ZnGa2GeAsP3 (space group Cmc21), P vacancy | ML-HSE06 (remark: further charges may be stable) | transition level above valence band (+1/0) 0.59 eV
orthorhombic Ba2Sb2Zn (space group Ibam), Ni_Zn | ML-HSE06 (remark: further charges may be stable) | transition level above valence band (+1/0) 0.01 eV
RbKAu2S2 (space group Amm2), F on S's site | ML-HSE06 (remark: further charges may be stable) | transition level above valence band (+1/0) 1.12 eV
orthorhombic MgS2Zn (space group Pna2_1), S_i | ML-r2SCAN with HSE06 band edges (remark: further charges may be stable) | transition level above valence band (+1/0) 0.64 eV
tetragonal CsRbTe (space group P4/nmm), Br_Te | ML-r2SCAN+rVV10 with HSE06 band edges (remark: further charges may be stable) | transition level above valence band (+1/0) 2.64 eV
Pt2SnSe6 (space group C2/m), Se on Sn's site | ML-DD-RSH-CAM (remark: further charges may be stable) | transition level above valence band (+1/0) 0.09 eV
BaTiO2 (space group P63/mmc), Nb on Ti's site | ML-r2SCAN with HSE06 band edges (remark: further charges may be stable) | transition level above valence band (+1/0) 0.89 eV
NaLaIn4S8 (space group Fddd), La on In's site | ML-HSE06 (remark: further charges may be stable) | transition level above valence band (+1/0) 0.37 eV